Estimates from a network trained on simulations for materials that may not exist.

ML-r2SCAN run on PdSi on amorphous ZrO2 (remark: a learned potential made the glass) finished: unrelaxed interfacial separation energy per unit area = 1.62 J/m2
ML-r2SCAN run on crystalline SrZrC2 on amorphous ZrO2 (remark: a learned potential made the glass) finished: unrelaxed interfacial separation energy per unit area = 3.14 J/m2
ML-r2SCAN run on crystalline Nb3YC4 on amorphous ZrO2 (remark: a learned potential made the glass) finished: unrelaxed interfacial separation energy per unit area = 2.35 J/m2
ML-r2SCAN run on CoAl gate electrode on a-ZrO2 (remark: a learned potential made the glass) finished: unrelaxed interfacial separation energy per unit area = 2.45 J/m2
ML-r2SCAN run on Sr3Y gate electrode on a-SiO2 (remark: a learned potential made the glass) finished: unrelaxed interfacial separation energy per unit area = 3.30 J/m2
ML-r2SCAN run on V3Cd gate electrode on a-HfO2 (remark: a learned potential made the glass) finished: unrelaxed interfacial separation energy per unit area = 1.57 J/m2
ML-r2SCAN run on BaCr on amorphous SiO2 (remark: a learned potential made the glass) finished: unrelaxed interfacial separation energy per unit area = 2.50 J/m2
ML-r2SCAN run on Ni3Zn gate electrode on a-Al2O3 (remark: a learned potential made the glass) finished: unrelaxed interfacial separation energy per unit area = 1.28 J/m2
ML-r2SCAN run on crystalline YW gate electrode on a-HfO2 (remark: a learned potential made the glass) finished: unrelaxed interfacial separation energy per unit area = 3.77 J/m2
ML-r2SCAN run on crystalline Zr3WN4 on amorphous HfSiO4 (remark: a learned potential made the glass) finished: unrelaxed interfacial separation energy per unit area = 0.92 J/m2
ML-r2SCAN run on crystalline Ru3TlN4 on amorphous Al2O3 (remark: a learned potential made the glass) finished: unrelaxed interfacial separation energy per unit area = 1.05 J/m2
ML-r2SCAN run on largely disordered HfCo gate electrode on a-HfO2 (remark: a learned potential made the glass) finished: unrelaxed interfacial separation energy per unit area = 4.07 J/m2